* NaAlSiO₄(120) in I4̄, #82: ML-DFT-r2SCAN ionization potential 6.23 eV